According to ML-r²SCAN+U, Ce2 O4 Sr1 (#62) has a predicted least direct gap slope with log volume of 4.23 eV.
At the ML-r2SCAN meta-GGA level, Cu1 Ga1 Ge4 S8 (#2) shows a r2SCAN gap without the coupling of 1.25 eV.
According to ML-r²SCAN+U, Cr8 O21 (#2) has a predicted least direct gap slope with log volume of 0.59 eV.
At the ML-r2SCAN meta-GGA level, B1 O4 Sr1 Y1 (#62) (T = 300 K) shows a four phonon percent of heat carrying phonons scattering of 9.5.
At the ML-r2SCAN meta-GGA level, Ge4 Rh6 Sc1 (#187) shows a permittivity at 633 nm (ε2) of 22.2.
According to ML-r2SCAN meta-GGA, Pd2 Sb1 Zr5 (#140) has a sunlight absorbed by an opaque piece of 42.0 %.
According to ML-r2SCAN meta-GGA, Ge1 In1 Pd2 Sr1 (#129) has an elastic constant (C12) of 55 GPa.
At the ML-r²SCAN + SOC level, F6 Ir1 K2 Li1 (#14) shows a conduction spin splitting of 0.0 meV.